Estimates, from a fitted model

# ML-estimated fundamental band gap [electronvolts]; ML-estimated high-frequency dielectric constant; ML-estimated enthalpy of formation [eV/atom]; ML-estimated melting point [K]
Rb4Li5CrHg2Cl16, 2.8 2.78 -1.8 670
GaLiS1.2Se0.8, 3.6 4.78 -1.2 1200
Ge0.92Sn0.08S, 1.5 11.3 -0.35 820
Cs3P2AsMo3O16, 2.5 3.15 -2.2 1100
Cu1.4Zn1.6InS4, 2.0 6.1 -0.76 1400
SrTa2SeO8, 4.0 3.88 -2.6 1600
Li2Al2SiS6, 4.4 4.26 -1.3 1200
BaLi2SiTe4, 1.8 6.1 -1.0 1200